Estimates, from a fitted model

# ML-estimated volume per atom [Å³ per atom]; ML-estimated thermal conductivity [W/(m K)]
BeTmNaO3 11.73, 3.2
MnSF5 14.58, 1.4
Ca8Lu2P4O5 18.81, 2.6
hexagonal LiRbSeO4 (P6_3) 16.61, 1.4
ErGeAu2 19.02, 15
ZnVNaO4 13.36, 2.3
trigonal Tc2K3Br8 (P3_121) 32.6, 0.63
Cd5Ce3Rb3Te11 36.5, 0.76
Mg2Er2SiO7 11.40, 3.0
Mn0.71Co0.29B 8.35, 19
BaHfV2O8 15.88, 2.9
Cs2NaNdB2O6 15.88, 1.1
ErB3O6 9.49, 5.9
NaZnSi3O8 12.85, 2.1
La2MgMnS5 21.9, 1.3
cubic NbSi (P-43n) 15.38, 27